Machine-learning estimates, not calculations

| compound | functional | remark | work of separation [J/m²] |
|---|---|---|---|
| Fe(111) (Im-3m) on a Ru(0001) (P63/mmc) substrate | ML-estimated r2SCAN+rVV10 | - | 4.37 |
| Mg(0001) (P63/mmc) on a LaSb(100) (Fm-3m) substrate | ML-estimated r2SCAN+rVV10 | - | 0.9 |
| Pm-3m ThRh3(111) on I4/mcm Nb5Si3(101) | ML-estimated r2SCAN+rVV10 | - | 4.14 |
| PtSi(100) (Pnma) on a Pd(111) (Fm-3m) substrate | ML-estimated r2SCAN+rVV10 | - | 3.88 |
| GaSb(100) (F-43m) on a CdZnTe2(100) (P-4m2) [zincblende (110)] substrate | ML-estimated r2SCAN+rVV10 | - | 0.52 |
| TaAs2(20-1) (C2/m) on an AgInS2(110) (I-42d) substrate | ML-estimated r2SCAN+rVV10 | this method failed a lab check: work of separation | 0.96 |
| Cu3NbSe4(110) (P-43m) on a PrScO3(001) (Pnma) substrate | ML-estimated r2SCAN+rVV10 | - | 1.07 |
| Cu3Al(100) (Pmmn) on a CuAlSe2(101) (I-42d) substrate | ML-estimated r2SCAN+rVV10 | this method failed a lab check: work of separation | 1.23 |
| Cu2HgGeS4(110) (I-42m) on a K2Se(110) (Fm-3m) substrate | ML-estimated r2SCAN+rVV10 | - | 0.75 |
| Mo(100) (Im-3m) on a MnPt(001) (P4/mmm) substrate | ML-estimated r2SCAN+rVV10 | - | 4.34 |
| Zr(0001)/polar orthorhombic hafnia-structured ZrO2(210) | ML-estimated r2SCAN+rVV10 | this method failed a lab check: a work of adhesion's change between two substrates | 2.17 |
| NbB2(10-11) (P6/mmm) on a LaMg3(111) (Fm-3m) substrate | ML-estimated r2SCAN+rVV10 | - | 2.55 |